Surrogate-model predictions for materials that may not exist

compound, theory, remark, work of adhesion W_ad for rigid separation [J/m²]
"crystalline NiSbC2/a-HfSiO4 gate stack, with 7 O/nm² at the interface", ML-r2SCAN meta-GGA, a learned potential made the glass, 1.4
Fe3Mg/a-ZrO2 gate stack, ML-r2SCAN meta-GGA, a learned potential made the glass, 2.2
"Cd3Ti/a-ZrO2 gate stack, with 2 O/nm² at the interface", ML-r2SCAN meta-GGA, a learned potential made the glass, 2.7
Mn3W/a-ZrO2 gate stack, ML-r2SCAN meta-GGA, a learned potential made the glass, 3.0
Nb3Al on amorphous Al2O3, ML-r2SCAN meta-GGA, a learned potential made the glass, 2.0
crystalline Ti3ScN4/a-SiO2 gate stack, ML-r2SCAN meta-GGA, a learned potential made the glass, 0.9
crystalline Ir3Sn/a-SiO2 gate stack, ML-r2SCAN meta-GGA, a learned potential made the glass, 0.4
largely disordered Sb3Ni on amorphous ZrO2, ML-r2SCAN meta-GGA, a learned potential made the glass, 0.3
crystalline WTiC2 on amorphous HfO2 with 4.5 O/nm² between them, ML-r2SCAN meta-GGA, a learned potential made the glass, 3.1
"AlIr/a-Al2O3 gate stack, with 2 O/nm² at the interface", ML-r2SCAN meta-GGA, a learned potential made the glass, 2.9
"crystalline VTi/a-HfO2 gate stack, with 2 O/nm² at the interface", ML-r2SCAN meta-GGA, a learned potential made the glass, 4.1
Nb3Ru/a-ZrO2 gate stack, ML-r2SCAN meta-GGA, a learned potential made the glass, 3.3
Be on amorphous HfSiO4, ML-r2SCAN meta-GGA, a learned potential made the glass, 2.1
Au3Hf/a-SiO2 gate stack, ML-r2SCAN meta-GGA, a learned potential made the glass, 0.5
Re3Zr/a-SiO2 gate stack, ML-r2SCAN meta-GGA, a learned potential made the glass, 2.2
largely disordered LuTi/a-Al2O3 gate stack, ML-r2SCAN meta-GGA, a learned potential made the glass, 4.7